Surrogate-model predictions

Crystal	Functional	Remark	Work of separation [J/m²]
P6/mmm YGa2 (10-11) on top of Cmc21 ZrGeTe4 (010)	ML-estimated r2SCAN+rVV10	this method failed a lab check: work of separation	0.9
Fd-3m LuRh2 (100) on top of P63/mmc MoTe2 (0001)	ML-estimated r2SCAN+rVV10	this method failed a lab check: work of separation	1.33